Rough figures, taken from calculations and perturbed at random

Task: estimate the approximate r2SCAN result for the Al interstitial in charge state +3 in rhombohedral LiTaO3.
Answer: long-range migration barrier (within the (0 0 1) plane) 2.48 eV